## TiVSn$_2$F$_9$ (#2)
ML-r2SCAN+U+rVV10 results
DOS effective mass m*$_{DOS}$ (holes): 10.8 m_0

## InFeSnF$_6$ (#8)
ML-r2SCAN+rVV10 results
DOS effective mass m*$_{DOS}$ (holes): 8.7 m_0